Rough figures, taken from calculations and perturbed at random

At the approximate HSE06 level, F_O-C_O in baddeleyite-type HfO₂ (remark: C_O–F_O(+5) may not be converged) shows a (4+/5+) defect level below the bottom of the conduction band of 3.63 eV.